# Approximate values from a learned model for materials that may not exist (not calculations)

crystal  space group  case  functional  result
RbSeS₄  P-1, #2  (1-10) surface, from the bulk band edges  ML-DFT-HSE06  ionization energy 5.32 eV
Li4Ag12Te7S  P21/c  -  ML-r2SCAN+rVV10  orientation-averaged linear expansion coefficient α(300 K) 20.7 ×10⁻⁶ K⁻¹